Surrogate-model predictions for real and hypothetical materials (not calculations)

When a single Zn ↔ V site swap in Zn3VI6 in P2_1/c (charge: 0) is calculated with ML-r²SCAN+U, the energy to exchange two nearby atoms is 1.11 eV.
We ran ML-DFT-r2SCAN on the Sn_Ti–Ti_Sn double antisite in HfTi2CuSnPd in Cmc2_1 (charge: 0) and found that its energy to exchange two nearby atoms is 1.41 eV.
When Cr and Ge on each other's sites in Cr3GeN in P-421m (charge: 0) is calculated with ML-DFT-r2SCAN, the energy to exchange two nearby atoms is 3.04 eV.
We ran ML-DFT-r2SCAN on the Nd–Ru antisite pair in Nd4Ir3RuO14 in Fd-3m (charge: 0) and found that its energy to exchange two nearby atoms is 3.32 eV.